## K5Rb5Al4As10Pb6 [P3m1]
ML-r2SCAN+rVV10 results
hole effective mass m_h*: 0.53 m_0

## ZnMgSi2P4 [I-4, #82]
ML-r²SCAN results
hole effective mass m_h*: 0.58 m_0

## BaZnCr2In3F13 [P21/c]
ML-r2SCAN+U results
hole effective mass m_h*: 15.4 m_0

## Rb3HgF6 [P21/c]
ML-r²SCAN results
hole effective mass m_h*: 16.5 m_0

## PtZrF6 [C2/m]
ML-r2SCAN+rVV10 results
hole effective mass m_h*: 13.5 m_0

## PaDyO4 [I41/amd, #141]
ML-r²SCAN results
hole effective mass m_h*: 1.42 m_0

## N14H16O4S [P-1]
ML-r2SCAN+rVV10 results
hole effective mass m_h*: 13.7 m_0

## WNa2F6 [P42/mnm, #136]
ML-r2SCAN+U results
hole effective mass m_h*: 18.9 m_0

## HgNa2Ge2S6 [Cc, #9]
ML-r²SCAN results
hole effective mass m_h*: 2.08 m_0

## C8H16At2N4O2 [P21, #4]
ML-r2SCAN+rVV10 results
hole effective mass m_h*: 4.1 m_0

## Bi10Co2Fe8S15O15 [P-1, #2]
ML-r2SCAN+U results
hole effective mass m_h*: 2.49 m_0

## Mg14CdMnO16 [P4/mmm]
ML-r2SCAN+U results
hole effective mass m_h*: 3.6 m_0

## MoO2Cl2 [R32, #155]
ML-r2SCAN+rVV10, averaged at 300 K results
⟨m_h*⟩: 4.5 m_0

## GaAlSiO4 [P1]
ML-r²SCAN results
hole effective mass m_h*: 2.59 m_0

## Cd8SSe7 [Fdd2]
ML-r²SCAN results
hole effective mass m_h*: 0.90 m_0

## RhTl2LiCl6 [P-1, #2]
ML-r2SCAN+rVV10 results
hole effective mass m_h*: 2.82 m_0

## AuCsPSe2S [C2/m, #12]
ML-r2SCAN+rVV10 results
hole effective mass m_h*: 0.96 m_0

## Sn15H24C15N4O4 [P-1]
ML-r2SCAN+rVV10 results
hole effective mass m_h*: 1.79 m_0

## C24H20Br2Li2S4 [P-1, #2]
ML-r2SCAN+rVV10 results
hole effective mass m_h*: 5.9 m_0

## C8Na7N3O3 [Cc]
ML-r2SCAN+rVV10 results
hole effective mass m_h*: 11.7 m_0

## NbCl5 [P63/mmc]
ML-r2SCAN+rVV10 results
hole effective mass m_h*: 4.9 m_0

## RbTaO3 [Pm-3m]
ML-r²SCAN results
hole effective mass m_h*: 1.85 m_0

## BaCa5GeTe7S [I-4]
ML-r2SCAN+rVV10 results
hole effective mass m_h*: 0.85 m_0

## Bi2Sr3Ba3N2 [P63/mmc, #194]
ML-r2SCAN+rVV10 results
hole effective mass m_h*: 0.292 m_0

## LiBH3 [C2/m, #12]
ML-r²SCAN results
hole effective mass m_h*: 1.61 m_0

## MoCu2K2Cl12 [Pn-3, #201]
ML-r2SCAN+U+rVV10 results
hole effective mass m_h*: 6.6 m_0

## ReCeF6 [R-3]
ML-r²SCAN results
hole effective mass m_h*: 33 m_0

## Pr2CuFeO6 [P1]
ML-r2SCAN+U results
hole effective mass m_h*: 0.71 m_0

## Gd3TeO6(BO3) [P63]
ML-r²SCAN results
hole effective mass m_h*: 8.9 m_0

## NbZnNaSe4 [I-4, #82]
ML-r2SCAN+rVV10 results
hole effective mass m_h*: 1.37 m_0

## SrYFeSe4 [P21/m]
ML-r2SCAN+rVV10 results
hole effective mass m_h*: 0.73 m_0

## Ga4ZnAs4S [Imm2, #44]
ML-r²SCAN results
hole effective mass m_h*: 0.37 m_0